Estimated by a model fitted to DFT

Task: estimate the ML-predicted HSE06 result for an oxygen-on-zirconium antisite defect neighboring tellurium incorporated on the oxygen sublattice (O_{Zr}–Te_{O}) in monoclinic ordered Hf₀.₅Zr₀.₅O₂ (Pc, #7) (an ordered alloy) (remark: shallow levels aren't counted).
Answer: E(−/2−) - E_VBM 3.23 eV

Q: What does ML-estimated HSE06 give for magnesium incorporated on the aluminum sublattice neighboring tungsten incorporated on the aluminum sublattice (Mg_{Al}–W_{Al}) in α-alumina (remark: shallow levels aren't counted)?
A: The E(2−/3−) - E_VBM is 7.76 eV.

Q: What does ML-predicted HSE06 give for germanium incorporated on the zirconium sublattice neighboring an interstitial chromium atom (Ge_{Zr}–Crᵢ) in monoclinic zirconia (remark: shallow levels aren't counted)?
A: The E(0/−) - E_VBM is 3.53 eV.

Q: What does estimated HSE06 give for lanthanum incorporated on the titanium sublattice neighboring an interstitial beryllium atom (La_{Ti}–Beᵢ) in rutile titanium dioxide (remark: shallow levels aren't counted)?
A: The E(+/0) - E_VBM is 3.1 eV.

Task: estimate the ML-estimated HSE06 result for boron incorporated on the yttrium sublattice neighboring an oxygen interstitial (B_{Y}–Oᵢ) in cubic yttrium oxide (remark: shallow levels aren't counted).
Answer: E(+/0) - E_VBM 1.28 eV

Q: What does estimated HSE06 give for a vacancy of Mg next to a vacancy of Mg in MgO (Fm-3m) (remark: shallow levels aren't counted)?
A: The E(2−/3−) - E_VBM is 2.05 eV.

Q: What does surrogate HSE06 give for Ga on C's site next to interstitial vanadium (V, which isn't a vacancy) in 3C-SiC (F-43m) (remark: shallow levels aren't counted)?
A: The E(2+/+) - E_VBM is 1.16 eV.

Q: What does ML-predicted HSE06 give for C on S's site next to Sc on W's site in 2H-WS2 (P63/mmc) (remark: shallow levels aren't counted)?
A: The E(0/−) - E_VBM is 0.2 eV.

Task: estimate the estimated HSE06 result for barium incorporated on the gallium sublattice neighboring yttrium incorporated on the gallium sublattice (Ba_{Ga}–Y_{Ga}) in β-gallium oxide (remark: shallow levels aren't counted).
Answer: E(+/0) - E_VBM 1.01 eV

Q: What does estimated HSE06 give for Cd on Si's site next to interstitial H in alpha-quartz SiO2 (P3221) (remark: shallow levels aren't counted)?
A: The E(+/0) - E_VBM is 0.79 eV.

Task: estimate the surrogate HSE06 result for an interstitial copper atom neighboring an interstitial potassium atom (Cuᵢ–Kᵢ) in cubic boron nitride (BN) (F4̄3m, #216) (remark: shallow levels aren't counted).
Answer: E(+/0) - E_VBM 3.95 eV

Task: estimate the surrogate HSE06 result for nitrogen on a lattice site neighboring an interstitial manganese atom (N_{Si}–Mnᵢ) in diamond cubic silicon (Fd3̄m, #227) (remark: shallow levels aren't counted).
Answer: E(+/0) - E_VBM 0.54 eV

Task: estimate the ML-estimated HSE06 result for C on Zn's site next to Re on Zn's site in wurtzite ZnO (P63mc) (remark: shallow levels aren't counted).
Answer: E(2+/+) - E_VBM 1.88 eV

Task: estimate the ML-estimated HSE06 result for an aluminum vacancy neighboring an interstitial lithium atom (V_{Al}–Liᵢ) in cubic aluminum arsenide (remark: shallow levels aren't counted).
Answer: E(0/−) - E_VBM 0.59 eV

Task: estimate the estimated HSE06 result for boron incorporated on the germanium sublattice neighboring an interstitial hydrogen atom (B_{Ge}–Hᵢ) in α-quartz germanium dioxide (P3₁21, #152) (remark: shallow levels aren't counted).
Answer: E(+/0) - E_VBM 0.57 eV

Task: estimate the ML-estimated HSE06 result for yttrium incorporated on the indium sublattice neighboring an interstitial manganese atom (Y_{In}–Mnᵢ) in CuAu-type In₀.₅Ga₀.₅As (an ordered alloy) (remark: shallow levels aren't counted).
Answer: E(2+/+) - E_VBM 0.26 eV

Q: What does ML-estimated HSE06 give for Ta on Si's site next to a vacancy of Si in HfSiO4 (I41/amd) (remark: shallow levels aren't counted)?
A: The E(+/0) - E_VBM is 1.88 eV.

Task: estimate the estimated HSE06 result for phosphorus incorporated on the hafnium sublattice neighboring an interstitial copper atom (P_{Hf}–Cuᵢ) in monoclinic hafnium oxide (P2₁/c, #14) (remark: shallow levels aren't counted).
Answer: E(3+/2+) - E_VBM 2.15 eV

Task: estimate the ML-predicted HSE06 result for phosphorus incorporated on the gallium sublattice neighboring scandium incorporated on the gallium sublattice (P_{Ga}–Sc_{Ga}) in hexagonal gallium nitride (remark: shallow levels aren't counted).
Answer: E(2+/0) - E_VBM 2.9 eV

Task: estimate the ML-HSE06 result for silver on a lattice site neighboring lanthanum on a lattice site (Ag_{C}–La_{C}) in cubic diamond (carbon) (remark: shallow levels aren't counted).
Answer: E(2+/+) - E_VBM 0.48 eV

Q: What does surrogate HSE06 give for a phosphorus vacancy neighboring an interstitial nickel atom (V_{P}–Niᵢ) in 3C-gallium phosphide (remark: shallow levels aren't counted)?
A: The E(0/−) - E_VBM is 1.06 eV.

Q: What does ML-HSE06 give for boron incorporated on the zirconium sublattice neighboring zinc incorporated on the zirconium sublattice (B_{Zr}–Zn_{Zr}) in tetragonal zirconium silicate (ZrSiO₄) (I4₁/amd, #141) (remark: shallow levels aren't counted)?
A: The E(0/−) - E_VBM is 0.99 eV.

Q: What does ML-estimated HSE06 give for gallium incorporated on the indium sublattice neighboring an interstitial chromium atom (Ga_{In}–Crᵢ) in cubic indium oxide (remark: shallow levels aren't counted)?
A: The E(3+/2+) - E_VBM is 1.4 eV.

Q: What does ML-estimated HSE06 give for gallium incorporated on the nitrogen sublattice neighboring titanium incorporated on the aluminum sublattice (Ga_{N}–Ti_{Al}) in wurtzite aluminum nitride (remark: shallow levels aren't counted)?
A: The E(−/2−) - E_VBM is 5.12 eV.